Surrogate-model predictions for known or invented materials:

With ML-r²SCAN, we obtain for Fe2O5Y2 [Pna21, orthorhombic] a ΔE to next CB (same spin) of 0.22 eV.
With ML-r²SCAN, we obtain for CuO4S2Ta2 [Pnma, orthorhombic] a ΔE to next CB (same spin) of 0.01 eV.
Calculations on CaO3Re [Pnma, orthorhombic] with ML-r2SCAN+U yield a ΔE to next CB (same spin) of 0.03 eV.
With ML-r²SCAN, we obtain for CoH6KMn [F-43m, cubic] a ΔE to next CB (same spin) of 0.77 eV.
With ML-r²SCAN, we obtain for Sr2AgPuO6 [C2/m] a ΔE to next CB (same spin) of 0.06 eV.
Calculations on Tm2MnSnSe5 [Cmc21] with ML-r2SCAN+rVV10 yield a ΔE to next CB (same spin) of 0.13 eV.
With ML-r2SCAN+U, we obtain for MnO4Ti [Cccm, orthorhombic] a ΔE to next CB (same spin) of 0.16 eV.
With ML-r2SCAN+U+rVV10, we obtain for natrochalcite-type Co2H3Mo2NaO10 a ΔE to next CB (same spin) of 0.01 eV.
Calculations on Cl16Cu2GaIn2Rb6Sb [R3, rhombohedral] with ML-r2SCAN+rVV10 yield a ΔE to next CB (same spin) of 0.33 eV.
Calculations on Fe2MnO3 [P63mc, hexagonal] with ML-r2SCAN+U yield a ΔE to next CB (same spin) of 0.45 eV.
With ML-r²SCAN, we obtain for Cs2Np2O8P2Sr5 [P-1, triclinic] a ΔE to next CB (same spin) of 0.04 eV.
With ML-r2SCAN+rVV10, we obtain for CoH12N2O18S2 [P21/c, monoclinic] a ΔE to next CB (same spin) of 0.02 eV.
With ML-r2SCAN+U, we obtain for PrCeMo2O8 [I-4] a ΔE to next CB (same spin) of 0.09 eV.
Calculations on Gd3O24Sm13 [C2, monoclinic] with ML-r²SCAN yield a ΔE to next CB (same spin) of 0.43 eV.
With ML-r²SCAN, we obtain for CuO6PuSr2 [P-1, triclinic] a ΔE to next CB (same spin) of 0.09 eV.
With ML-r2SCAN+rVV10, we obtain for AtCe2Cl3H2 [P3m1, trigonal] a ΔE to next CB (same spin) of 0.01 eV.
Calculations on BBaFeO6Sn [F-43m, cubic] with ML-r2SCAN+U yield a ΔE to next CB (same spin) of 0.02 eV.
Calculations on Cr2GeO9Zr2 [Cmm2, orthorhombic] with ML-r2SCAN+U yield a ΔE to next CB (same spin) of 0.12 eV.
Calculations on Cl6InNiRb [P312, trigonal] with ML-r2SCAN+U+rVV10 yield a ΔE to next CB (same spin) of 0.00 eV.
With ML-r²SCAN, we obtain for CrCs2H18K10Na3 [P-3m1, trigonal] a ΔE to next CB (same spin) of 0.17 eV.
With ML-r2SCAN+U, we obtain for CaCrF6Li [P21/c, monoclinic] a ΔE to next CB (same spin) of 0.00 eV.
Calculations on barium iron tantalate [Fm-3m, cubic] with ML-r2SCAN+U yield a ΔE to next CB (same spin) of 0.00 eV.
With ML-r2SCAN+rVV10, we obtain for cesium hexachloroosmate [P2/m, monoclinic] a ΔE to next CB (same spin) of 0.00 eV.
Calculations on Al12Co3Gd2Ni2O35Sb6 [P21/c, monoclinic] with ML-r2SCAN+U yield a ΔE to next CB (same spin) of 0.02 eV.